Machine-learning estimates for possibly hypothetical materials (not calculations).

With ML-r²SCAN and r²SCAN+rVV10, we obtain for cubic LiMgRhH₆ (P4̄3m) a static dielectric constant κ of 15.